{"compound": "MgSeO4", "space_group": "Pnma", "method": "ML-DFT (r2SCAN)", "mh* [m0]": 3.6}
{"compound": "interface of ZnCdSe (Zn fraction 0.3125) with InAsP (P fraction 0.8125) (substrate: GaSb(110))", "method": "ML-HSE06 with spin–orbit coupling", "remark": "this method failed a lab check", "valence band offset (Zn0.3125Cd0.6875Se relative to InAs0.1875P0.8125) [eV]": -0.54}
{"compound": "TaCr3O6", "space_group": "#148", "system": "(10-11)-oriented surface", "method": "ML-DFT (r2SCAN)", "ionization energy [eV]": 4.20}
{"compound": "ordered Ba0.5Sr0.5O2", "space_group": "#12", "method": "ML-r2SCAN, quasi-harmonic to first order", "mean linear thermal expansion coefficient at 300 K from r2SCAN [ppm/°C]": 19.6}
{"compound": "CrI3 in bilayer form", "method": "ML-r2SCAN+rVV10", "remark": "this method failed a lab check", "work of separation [J/m^2]": 0.212}
{"compound": "CrCoGaC", "space_group": "#164", "method": "ML-DFT (r2SCAN)", "ħω_p [eV]": 2.27}
{"compound": "interface of β-Al0.75In0.5Ga0.75O3 with β-(Lu0.75Ga0.25)2O3 (substrate: β-Al1.5Ga0.5O3(−201))", "method": "an ML model of a dielectric-dependent hybrid with spin–orbit coupling", "remark": "this method failed a lab check", "valence band offset (β-Al0.75In0.5Ga0.75O3 relative to β-Lu1.5Ga0.5O3) [eV]": -0.38}
{"compound": "film of Al3Sc(111) on TiO2-terminated BaTiO3(001)", "method": "ML-r2SCAN+rVV10 with HSE06 band edges", "n-type Schottky barrier [eV]": -0.09}
{"compound": "NdPa3N8", "space_group": "#166", "method": "ML-DFT (r2SCAN)", "remark": "4f levels left out", "estimated VBM–CBM gap [eV]": 0.00}
{"compound": "film of CuAu(101) on YTaO4(−111)", "method": "ML-r2SCAN+rVV10", "remark": "this method failed a lab check", "work of separation [J/m^2]": 0.73}
{"compound": "amorphous Ti34Cu26Nb16Si24", "method": "ML-DFT (r2SCAN)", "remark": "a learned potential made the glass", "ρ [g/cm3]": 6.05}
{"compound": "Al2PbI2Cl2F4", "space_group": "#20", "method": "ML-r2SCAN+U+rVV10", "mh* [m0]": 1.54}
{"compound": "HfTaB3", "space_group": "#63", "system": "(1 1 2)-oriented surface", "method": "ML-DFT (r2SCAN)", "work function φ [eV]": 4.23}
{"compound": "Y3Sc2Ga3Si4O20", "space_group": "C2", "method": "ML-DFT (r2SCAN)", "modulus of rigidity (G) [GPa]": 71}
{"compound": "amorphous (WO3)0.87(BaO)0.13", "method": "ML-r2SCAN+rVV10", "remark": "a learned potential made the glass", "modulus of elasticity [GPa]": 35.0}
{"compound": "Zr3N4", "space_group": "#220", "system": "sulfur at the nitrogen position", "method": "ML-hybrid DFT (HSE06)", "remark": "further charges may be stable", "trap level Et − Ev (+/0) [eV]": 1.58}
{"compound": "Fm-3m ScB12(111) on P-4m2 InGaAs2(100) [zincblende (110)]", "method": "ML-r2SCAN+rVV10 with HSE06 band edges", "remark": "this method failed a lab check", "n-type Schottky barrier [eV]": -0.18}
{"compound": "Ni solute in Ru at 900 K", "method": "ML-DFT (r2SCAN)", "Gibbs energy of GB segregation [eV]": -0.38}
{"compound": "largely disordered Tl/a-HfO2 gate stack", "method": "ML-DFT (r2SCAN)", "remark": "a learned potential made the glass; this method failed a lab check", "effective work function [eV]": 3.89}
{"compound": "C6O10N10F2", "space_group": "P21/c", "system": "neutral O vacancy, O-rich", "method": "ML-r2SCAN+rVV10", "E_f [eV]": 1.25}
{"compound": "amorphous Al0.8Si0.16Hf0.04O1.029N0.381", "method": "ML-r2SCAN+rVV10", "remark": "a learned potential made the glass", "modulus of elasticity [GPa]": 173}
{"compound": "BeZnGe2As4", "space_group": "#82", "system": "lithium at the zinc position", "method": "ML-hybrid DFT (HSE06)", "remark": "further charges may be stable", "trap level Et − Ev (0/-) [eV]": 0.03}
{"compound": "amorphous (La2O3)0.493(ZrO2)0.328(TiO2)0.179", "method": "ML-r2SCAN with HSE06's shift", "remark": "a learned potential made the glass; this method failed a lab check", "estimated band gap energy by the Tauc method [eV]": 4.76}
{"compound": "Ac2CuIn3Ge4", "space_group": "#115", "method": "ML-DFT (r2SCAN)", "ħω_p [eV]": 3.89}